Surrogate-model predictions

Q: What does ML-estimated r²SCAN+rVV10 give for ZrGe₂(010) on Ni₂Si(001)?
A: The W_sep is 3.5 J m⁻².

Q: What does ML-estimated r²SCAN+rVV10 give for Cr₃C(011) on Ba₂OTe(001) (remark: this method failed a lab check: work of separation)?
A: The W_sep is 1.1 J m⁻².

Q: What does ML-estimated r²SCAN+rVV10 give for Tm₂O₂S(0001) on CaZn₂As₂(10-11)?
A: The W_sep is 0.7 J m⁻².

Task: estimate the ML-estimated r²SCAN+rVV10 result for the PbF₂(111)–Hf(0001) interface (remark: this method failed a lab check: a work of adhesion's change between two substrates).
Answer: W_sep 2.5 J m⁻²